Output of a DFT surrogate (not first-principles results)

According to ML-DFT-PBEsol, FNaS$_{4}$Sr$_{4}$ [I4/m] has a ΔH$_{f}$ of -2.31 eV atom⁻¹.

According to ML-r2SCAN with HSE06 band edges, Cl on O's site in BaMoO4 [I41/a] (in the growth that favours it most) (remark: further charges may be stable) has a defect formation energy at mid-gap of 1.11 eV.

According to ML-DFT-r2SCAN, a crystalline AlCr gate electrode on a-HfO$_{2}$, with 4.5 O/nm² at the interface (remark: a learned potential made the glass; this method failed a lab check) has an eWF of 3.74 eV.

At the ML model of a dielectric-dependent hybrid with spin–orbit coupling level, the junction between β-Al$_{1.25}$In$_{0.5}$Ga$_{0.25}$O$_{3}$ and β-Al$_{0.75}$Ga$_{1.25}$O$_{3}$ on a (010) β-Al$_{0.75}$Ga$_{1.25}$O$_{3}$ substrate (remark: this method failed a lab check) shows a valence band discontinuity ΔE$_{v}$ (positive if higher in β-Al$_{1.25}$In$_{0.5}$Ga$_{0.25}$O$_{3}$) of -0.12 eV.

At the ML-r2SCAN+rVV10 level, a neutral Te vacancy defect ($\mathrm{Vac_{Te}}$) in BaLu$_{2}$Te$_{4}$ [Pnma] (Te-rich) shows an E$_{f}$ of 3.96 eV.

According to ML-DFT-HSE06, the (010) surface of LaSc2N3 [P1] (from the bulk band edges) has an IP of 3.08 eV.

According to ML-DFT-r2SCAN, CaH$_{6}$HoK [P3] has an electron effective mass m* of 0.97 m_0.

According to ML-r2SCAN+U on a learned potential's paths, Mg migration by the vacancy mechanism in MgNi2Fe(PO4)3 [Imma] (charge: 2, path: the easiest) has a migration barrier E$_{m}$ of 1.13 eV.

At the ML-r2SCAN, quasi-harmonic to first order level, Al$_{4}$Ni$_{3}$Pt [P4/mmm] shows a r²SCAN orientation-averaged coefficient of linear thermal expansion at 300 K of 11.9 ppm/°C.

According to ML-DFT-r2SCAN, the (0001) surface of RbDyO2 [P63/mmc] (remark: 4f levels left out) has an IP of 1.71 eV.

According to ML-r2SCAN+rVV10, Ni(111) on B-ended HfB2(0001) (aluminium diboride structure) (remark: this method failed a lab check) has a work of separation W$_{sep}$ of 5.15 J/m2.

According to ML-r2SCAN with HSE06 band edges, a N-on-O substitution ($\mathrm{N_{O}}$) in calcium metagermanate [Pnma] (at the allowed chemical potentials that minimize its formation energy) (remark: further charges may be stable) has a defect formation energy at mid-gap of 3.16 eV.

According to ML-r2SCAN+rVV10, a neutral Cl vacancy defect ($\mathrm{Vac_{Cl}}$) in C$_{4}$H$_{8}$ClN [P2$_{1}$/c] (Cl-rich) has an E$_{f}$ of 3.76 eV.

According to ML-DFT-r2SCAN, HfAgIn2 [P4/mmm] has a predicted band gap of 0.00 eV.

According to ML-r2SCAN with hybrid band edges, a-Zr$_{0.9}$Al$_{0.1}$O$_{1.19}$N$_{0.51}$ deposited on gallium nitride (remark: a learned potential made the glass; this method failed a lab check) has a conduction band discontinuity ΔE$_{c}$ (positive if higher in Zr$_{0.9}$Al$_{0.1}$O$_{1.19}$N$_{0.51}$) of 0.71 eV.

At the ML-DFT-HSE06 level, CaNi$_{5}$Se$_{20}$Zr$_{8}$ [P$\bar{4}$m2] shows a predicted band gap of 0.04 eV.

At the ML-DFT-r2SCAN level, V4FeSc3 [I4/mmm] shows a ΔH$_{f}$ of 0.04 eV atom⁻¹.

At the ML-DFT-r2SCAN level, O$_{5}$Sn$_{3}$V [Pmmn] (T = 300 K) shows a lattice thermal conductivity κ$_{pure}$ of isotopically pure material of 3.09 W m⁻¹ K⁻¹.

At the ML-r2SCAN+D4 level, rubidium tin bromide [Pnma] shows an ε$_{s}$ of 18.0.

At the ML-r2SCAN with HSE06 band edges level, the vanadium dihydride/beryllium telluride (001) interface (remark: this method failed a lab check) shows a Schottky barrier Φ$_{n}$ of 1.67 eV.

At the ML-r2SCAN+rVV10 with HSE06 band edges level, cubic titanium nitride (100)/tetragonal tin dioxide (100) (remark: this method failed a lab check) shows a Schottky barrier Φ$_{n}$ of -0.51 eV.

At the ML-DFT-r2SCAN level, As$_{2}$Bi$_{4}$Se$_{3}$ [P$\bar{3}$m1] shows a G of 18.7 GPa.

At the ML-DFT-r2SCAN level, Pt$_{3}$Ti$_{3}$Zn$_{2}$ [Immm] shows a predicted band gap of 0.00 eV.

At the ML-r2SCAN+rVV10 level, In$_{2}$O$_{3}$–ZnO–SnO$_{2}$–MgO glass (34.2 mol% In$_{2}$O$_{3}$, 34.9 mol% ZnO, 17.4 mol% SnO$_{2}$, 13.4 mol% MgO) (remark: a learned potential made the glass) shows a ΔE$_{form}$ of -1.82 eV atom⁻¹.

At the ML-DFT-r2SCAN level, amorphous SiO$_{2}$/HfO$_{2}$ with a mixed-oxide dipole layer (75% Tb, 25% Eu) (remark: a learned potential made the glass; this method failed a lab check; the HfO2 is largely crystalline) shows a ΔVt of -0.424 V.

At the ML-r2SCAN+rVV10 level, the (0001) surface of Ba4Hf2Nb2O13 [P3] shows a surface energy γ of 0.90 J/m2.

According to ML-DFT-r2SCAN, the (01$\bar{1}$2) facet of C$_{3}$La$_{2}$N$_{6}$ [R$\bar{3}$c] has an IP of 5.78 eV.

According to ML-HSEsol, CsO$_{2}$Pr [P6$_{3}$/mmc] (remark: without LO-TO splitting) has a highest Γ-point phonon frequency of 461 cm-1.

At the ML-DFT-r2SCAN level, AlAu$_{2}$Zr$_{2}$ [I4/mmm] shows a ΔH$_{f}$ of -0.54 eV atom⁻¹.

According to an ML model of a dielectric-dependent hybrid with spin–orbit coupling, the junction between β-Al$_{1.25}$Ga$_{0.75}$O$_{3}$ and β-Al$_{0.25}$In$_{0.25}$Ga$_{1.5}$O$_{3}$ on a (001) β-Al$_{1.25}$In$_{0.25}$Ga$_{0.5}$O$_{3}$ substrate (remark: this method failed a lab check) has a conduction band discontinuity ΔE$_{c}$ (positive if higher in β-Al$_{0.25}$In$_{0.25}$Ga$_{1.5}$O$_{3}$) of -1.17 eV.

At the ML-DFT-r2SCAN level, GaS$_{5}$SbSr$_{2}$ [Cmc2$_{1}$] shows an optical dielectric constant of 6.56.

At the ML model of a dielectric-dependent hybrid with spin–orbit coupling level, the junction between potassium tantalate and AgTa$_{0.25}$Sb$_{0.75}$O$_{3}$ on a (001) GdScO$_{3}$ substrate (remark: this method failed a lab check) shows a conduction band discontinuity ΔE$_{c}$ (positive if higher in AgTa$_{0.25}$Sb$_{0.75}$O$_{3}$) of -1.02 eV.